ML-r2SCAN meta-GGA gives the (110) surface of Cu4MoO7 [F-43m] an IP of 6.32 eV.
ML-r2SCAN+rVV10 predicts that NbN2ICl(001) [P-1] has an IP of 5.68 eV.
ML-r2SCAN+rVV10 gives NaAlO2(101) [Pnma] an IP of 4.52 eV.
ML-r2SCAN meta-GGA predicts that C6H7BrO4(102) [P2_1] has an IP of 6.33 eV.
ML-r2SCAN meta-GGA gives the (210) surface of BaCdO2 [I4/mcm] an IP of 3.96 eV.
ML-r2SCAN+rVV10 predicts that the (010) surface of Zn4Ga4Sb3AsS4 [Pmn21] has an IP of 4.89 eV.
ML-r2SCAN+rVV10 gives RbSrLaInO5(100) [I4/m] an IP of 4.53 eV.
ML-r2SCAN meta-GGA gives Sr3VO4(0001) [P-3m1] an IP of 2.87 eV.
ML-r2SCAN meta-GGA predicts that the (110) surface of Mg2HgS3 [Cmc21] has an IP of 6.61 eV.
ML-r2SCAN meta-GGA gives the (10-2) surface of Sr2YTaO6 [P21/c] an IP of 4.90 eV.
ML-r2SCAN meta-GGA gives Na7Sr8Be2As9(100) [Cmc2_1] an IP of 2.92 eV.
ML-r2SCAN meta-GGA gives AgAlO2(0001) [R-3m] an IP of 3.96 eV.
ML-r2SCAN+U gives the (001) surface of Ba5Ta2C3O16 [I4] an IP of 4.82 eV.
ML-r2SCAN+rVV10 predicts that the (201) surface of Li2Te2S [Pnma] has an IP of 4.97 eV.
ML-r2SCAN+rVV10 predicts that the (100) facet of La2WO5(O2) [P2_1] has an IP of 6.27 eV.
ML-r2SCAN+D4 predicts that Bi3PTe3(001) [P2_1/m] has an IP of 5.01 eV.
ML-r2SCAN meta-GGA predicts that the (010) surface of Sm2SiO5 [C2/c] (remark: 4f levels left out) has an IP of 6.22 eV.
ML-r2SCAN meta-GGA gives C30H34(1-11) [P-1] an IP of 5.02 eV.
ML-r2SCAN meta-GGA predicts that the (021) surface of LaTeBr [Pmmn] has an IP of 5.84 eV.
ML-r2SCAN+rVV10 predicts that SnS(111) [Pca2_1] has an IP of 4.81 eV.
ML-r2SCAN+rVV10 predicts that PoI(20-1) [C2/m] has an IP of 5.78 eV.
ML-r2SCAN+U predicts that Ni3Fe2Si3O12(110) [Ia-3d] has an IP of 6.56 eV.
ML-r2SCAN meta-GGA predicts that BaCdTe2(102) [I-42d] has an IP of 4.86 eV.
ML-r2SCAN+rVV10 gives the (10-14) surface of Mn3Se2S [R-3m] an IP of 4.86 eV.